Rough figures, taken from calculations and perturbed at random

Calculations on Hf on Si's site next to Mg on Si's site in β-Si3N4 in P63/m with approximate HSE06 yield a (0/-1) level measured from the valence band maximum of 0.93 eV.